crystalline Ti3YC4 on amorphous Al2O3 with 4.5 O/nm² between them
functional: ML-DFT (r2SCAN)
remark: a learned potential made the glass
unrelaxed interfacial separation energy per unit area: 2.92 J m⁻²

largely disordered AlMg–a-HfO2 interface
functional: ML-DFT (r2SCAN)
remark: a learned potential made the glass
unrelaxed interfacial separation energy per unit area: 2.24 J m⁻²

Ru3Ta–a-HfSiO4 interface
functional: ML-DFT (r2SCAN)
remark: a learned potential made the glass
unrelaxed interfacial separation energy per unit area: 1.39 J m⁻²

TiAl–a-HfO2 interface
functional: ML-DFT (r2SCAN)
remark: a learned potential made the glass
unrelaxed interfacial separation energy per unit area: 2.69 J m⁻²

Sr3Pt–a-SiO2 interface
functional: ML-DFT (r2SCAN)
remark: a learned potential made the glass
unrelaxed interfacial separation energy per unit area: 2.36 J m⁻²

TlGa–a-HfO2 interface
functional: ML-DFT (r2SCAN)
remark: a learned potential made the glass
unrelaxed interfacial separation energy per unit area: 0.42 J m⁻²

Nb3Tc on amorphous HfO2
functional: ML-DFT (r2SCAN)
remark: a learned potential made the glass
unrelaxed interfacial separation energy per unit area: 3.03 J m⁻²

Rh3Ti–a-HfO2 interface
functional: ML-DFT (r2SCAN)
remark: a learned potential made the glass
unrelaxed interfacial separation energy per unit area: 2.32 J m⁻²

crystalline WAlC2–a-HfSiO4 interface, with 4.5 O/nm² at the interface
functional: ML-DFT (r2SCAN)
remark: a learned potential made the glass
unrelaxed interfacial separation energy per unit area: 1.93 J m⁻²

CaIr on amorphous Al2O3
functional: ML-DFT (r2SCAN)
remark: a learned potential made the glass
unrelaxed interfacial separation energy per unit area: 2.16 J m⁻²

crystalline ZrN–a-SiO2 interface
functional: ML-DFT (r2SCAN)
remark: a learned potential made the glass
unrelaxed interfacial separation energy per unit area: 1.42 J m⁻²

crystalline TaTiN2–a-SiO2 interface
functional: ML-DFT (r2SCAN)
remark: a learned potential made the glass
unrelaxed interfacial separation energy per unit area: 0.42 J m⁻²